- crystalline W3MoC4 on amorphous HfO2: ML-r2SCAN (remark: a learned potential made the glass; this method failed a lab check) effective workfunction Φ$_{eff}$ 4.2 eV
- film of Sr$_3$Nb on amorphous SiO$_2$: ML-r2SCAN (remark: a learned potential made the glass; this method failed a lab check) effective workfunction Φ$_{eff}$ 2.9 eV
- film of PtNb on amorphous ZrO$_2$: ML-r2SCAN (remark: a learned potential made the glass; this method failed a lab check) effective workfunction Φ$_{eff}$ 4.2 eV
- film of largely disordered ZnZr on amorphous Al$_2$O$_3$, with 7 O/nm² at the interface: ML-r2SCAN (remark: a learned potential made the glass; this method failed a lab check) effective workfunction Φ$_{eff}$ 3.8 eV
- Re3Be on amorphous HfO2: ML-r2SCAN (remark: a learned potential made the glass; this method failed a lab check) effective workfunction Φ$_{eff}$ 4.0 eV
- film of crystalline Mo$_3$Pd on amorphous ZrO$_2$, with 2 O/nm² at the interface: ML-r2SCAN (remark: a learned potential made the glass; this method failed a lab check) effective workfunction Φ$_{eff}$ 4.2 eV
- film of Fe$_3$Tc on amorphous HfO$_2$: ML-r2SCAN (remark: a learned potential made the glass; this method failed a lab check) effective workfunction Φ$_{eff}$ 4.2 eV
- film of AlW on amorphous HfO$_2$: ML-r2SCAN (remark: a learned potential made the glass; this method failed a lab check) effective workfunction Φ$_{eff}$ 3.6 eV
- film of WOs on amorphous HfSiO$_4$: ML-r2SCAN (remark: a learned potential made the glass; this method failed a lab check) effective workfunction Φ$_{eff}$ 4.4 eV
- film of NiZn on amorphous ZrO$_2$: ML-r2SCAN (remark: a learned potential made the glass; this method failed a lab check) effective workfunction Φ$_{eff}$ 3.9 eV
- film of crystalline Nb$_3$LaN$_4$ on amorphous HfO$_2$, with 2 O/nm² at the interface: ML-r2SCAN (remark: a learned potential made the glass; this method failed a lab check) effective workfunction Φ$_{eff}$ 4.0 eV
- film of Al$_3$Tl on amorphous SiO$_2$: ML-r2SCAN (remark: a learned potential made the glass; this method failed a lab check) effective workfunction Φ$_{eff}$ 3.8 eV
- film of crystalline Ti$_3$Pd on amorphous ZrO$_2$, with 4.5 O/nm² at the interface: ML-r2SCAN (remark: a learned potential made the glass; this method failed a lab check) effective workfunction Φ$_{eff}$ 3.6 eV
- film of largely disordered Al$_3$Hf on amorphous Al$_2$O$_3$: ML-r2SCAN (remark: a learned potential made the glass; this method failed a lab check) effective workfunction Φ$_{eff}$ 3.6 eV
- Be3Sb on amorphous HfO2 with 4.5 O/nm² between them: ML-r2SCAN (remark: a learned potential made the glass; this method failed a lab check) effective workfunction Φ$_{eff}$ 3.6 eV
- film of Be$_3$Ru on amorphous HfSiO$_4$: ML-r2SCAN (remark: a learned potential made the glass; this method failed a lab check) effective workfunction Φ$_{eff}$ 4.0 eV
- film of crystalline Ti$_3$ZrN$_4$ on amorphous HfSiO$_4$: ML-r2SCAN (remark: a learned potential made the glass; this method failed a lab check) effective workfunction Φ$_{eff}$ 3.8 eV
- Ta3Ir on amorphous SiO2: ML-r2SCAN (remark: a learned potential made the glass; this method failed a lab check) effective workfunction Φ$_{eff}$ 4.1 eV
- film of LaTl on amorphous SiO$_2$: ML-r2SCAN (remark: a learned potential made the glass; this method failed a lab check) effective workfunction Φ$_{eff}$ 3.2 eV
- HfMg on amorphous HfO2 with 4.5 O/nm² between them: ML-r2SCAN (remark: a learned potential made the glass; this method failed a lab check) effective workfunction Φ$_{eff}$ 3.4 eV
- film of crystalline Cd on amorphous HfO$_2$, with 4.5 O/nm² at the interface: ML-r2SCAN (remark: a learned potential made the glass; this method failed a lab check) effective workfunction Φ$_{eff}$ 5.0 eV
- film of Si$_3$Ru on amorphous ZrO$_2$: ML-r2SCAN (remark: a learned potential made the glass; this method failed a lab check) effective workfunction Φ$_{eff}$ 3.9 eV
- film of Ca$_3$Mo on amorphous ZrO$_2$: ML-r2SCAN (remark: a learned potential made the glass; this method failed a lab check) effective workfunction Φ$_{eff}$ 3.6 eV
- film of Nb$_3$Ga on amorphous SiO$_2$: ML-r2SCAN (remark: a learned potential made the glass; this method failed a lab check) effective workfunction Φ$_{eff}$ 4.1 eV
- film of AlSr on amorphous ZrO$_2$, with 4.5 O/nm² at the interface: ML-r2SCAN (remark: a learned potential made the glass; this method failed a lab check) effective workfunction Φ$_{eff}$ 3.5 eV
- film of crystalline PbTa on amorphous Al$_2$O$_3$: ML-r2SCAN (remark: a learned potential made the glass; this method failed a lab check) effective workfunction Φ$_{eff}$ 4.1 eV
- film of Re$_3$Ru on amorphous HfO$_2$: ML-r2SCAN (remark: a learned potential made the glass; this method failed a lab check) effective workfunction Φ$_{eff}$ 4.2 eV
- film of BaTl on amorphous Al$_2$O$_3$: ML-r2SCAN (remark: a learned potential made the glass; this method failed a lab check) effective workfunction Φ$_{eff}$ 3.3 eV
- film of Zr$_3$Pt on amorphous HfO$_2$, with 2 O/nm² at the interface: ML-r2SCAN (remark: a learned potential made the glass; this method failed a lab check) effective workfunction Φ$_{eff}$ 3.5 eV
- crystalline Ni3AuN4 gate electrode on HfO2, with 7 interfacial O atoms per nm²: ML-r2SCAN (remark: a learned potential made the glass; this method failed a lab check) effective workfunction Φ$_{eff}$ 5.4 eV
- film of crystalline Pd$_3$Ir on amorphous ZrO$_2$, with 7 O/nm² at the interface: ML-r2SCAN (remark: a learned potential made the glass; this method failed a lab check) effective workfunction Φ$_{eff}$ 6.1 eV
- film of In$_3$Hf on amorphous Al$_2$O$_3$: ML-r2SCAN (remark: a learned potential made the glass; this method failed a lab check) effective workfunction Φ$_{eff}$ 4.1 eV